Estimated by a model fitted to DFT

crystal & theory & W$_{sep}$ [J/m2] \\
\hline
Na$_2$S(111) with a ZnSe(111)B overlayer & surrogate r2SCAN+rVV10 & 0.9 \\
Pm-3m NbRh3(110) on I4/m Zr5Te4(100) & surrogate r2SCAN+rVV10 & 2.49 \\